Machine-learning estimates, not calculations

P42/mnm CoGa3(100) on P-3m1 SnS2(0001); estimated r2SCAN+rVV10 (remark: this method failed a lab check: work of separation); W_sep: 0.84 J/m^2
Im-3m Fe(110) on P6/mmm LaZn5(11-21); estimated r2SCAN+rVV10; W_sep: 3.15 J/m^2
cubic Fe(110)/cubic Na2S(111) stack; estimated r2SCAN+rVV10 (remark: this method failed a lab check: work of separation); W_sep: 0.42 J/m^2
tetragonal CuAlSe2(110)/cubic AlP(110) stack; estimated r2SCAN+rVV10; W_sep: 1.73 J/m^2
Pm-3m YMg(100) on F-43m InP(100); estimated r2SCAN+rVV10 (remark: this method failed a lab check: work of separation); W_sep: 3.31 J/m^2
tetragonal LaOF(101)/rhombohedral MoS2(0001) stack; estimated r2SCAN+rVV10; W_sep: 0.4 J/m^2
cubic NdCd(100)/cubic TiN(100) stack; estimated r2SCAN+rVV10; W_sep: 1.6 J/m^2
rhombohedral Ga2O3(01-12)/orthorhombic Sr2Ge(100) stack; estimated r2SCAN+rVV10; W_sep: 1.44 J/m^2
orthorhombic SrNbO3(010)/cubic Pb(100) stack; estimated r2SCAN+rVV10; W_sep: 1 J/m^2
cubic LuS(100)/cubic CaF2(110) stack; estimated r2SCAN+rVV10 (remark: this method failed a lab check: work of separation); W_sep: 1.18 J/m^2
hexagonal WC(10-10)/orthorhombic ZrO2(110) stack; estimated r2SCAN+rVV10 (remark: this method failed a lab check: work of separation); W_sep: 1.51 J/m^2
orthorhombic W2C(010)/cubic LaRh2(111) stack; estimated r2SCAN+rVV10; W_sep: 3.75 J/m^2
cubic HfRu(110)/cubic PbTe(100) stack; estimated r2SCAN+rVV10 (remark: this method failed a lab check: work of separation); W_sep: 1.84 J/m^2
cubic Mg2Si(110)/tetragonal CoF2(100) stack; estimated r2SCAN+rVV10; W_sep: 1.68 J/m^2
cubic MgTe2(100)/trigonal CdAs2O6(10-10) stack; estimated r2SCAN+rVV10; W_sep: 1.01 J/m^2
orthorhombic TiSi(210)/rhombohedral PtCoO2(0001) stack; estimated r2SCAN+rVV10; W_sep: 5.68 J/m^2